At the ML-DFT (PBEsol) level, Pd<sub>12</sub>Sn<sub>3</sub>Te (No. 123) shows a shear modulus of 59 GPa.

According to ML-r2SCAN+rVV10, ZrTiS<sub>4</sub> (No. 31) has a hole mass of 0.61 m_e.

At the ML-r2SCAN+rVV10 with HSE06 band edges level, AlGaN<sub>2</sub>(010) [wurtzite (10-10)] contacted by CrB(010) (remark: this method failed a lab check) shows an electron barrier of 1.94 eV.

According to ML-r2SCAN meta-GGA, Sc<sub>2</sub>Ir<sub>3</sub>Bi (No. 129) has an estimated band gap of 0.00 eV.

According to ML-r2SCAN meta-GGA, VOs<sub>6</sub>Mo<sub>3</sub> (No. 11) has an energy of formation of -0.11 eV/atom.

At the ML-r2SCAN meta-GGA level, BaV<sub>5</sub>S<sub>2</sub>F<sub>15</sub> (No. 44) shows an electronic permittivity of 3.58.

According to ML-r2SCAN+rVV10, a neutral Zn vacancy in Zn4SnSbTe3 (Pmmm) (Zn-rich) has a defect formation energy of 0.36 eV.

According to ML-r2SCAN meta-GGA, the (001) surface of MgBiMn (Pnma) has a surface energy of 0.47 J/m2.

At the ML-r2SCANh level, PbGd<sub>8</sub>O<sub>13</sub> (No. 166) shows a static permittivity of 23.5.

According to ML-r2SCAN+rVV10, R3m MoS2(0001) on F-43m AgI(100) (remark: this method failed a lab check) has a work of separation of 0.20 J/m².

At the ML model of a dielectric-dependent hybrid with spin–orbit coupling level, β-Al0.25In0.25Ga1.5O3/β-Al0.75In0.5Ga0.75O3 on β-In0.5Ga1.5O3(010) (remark: this method failed a lab check) shows an electron barrier from the first layer into the second of 0.08 eV.

According to ML-r2SCAN+rVV10, a (0001)-oriented surface of RhIrB<sub>2</sub> (No. 187) has a work function of 4.88 eV.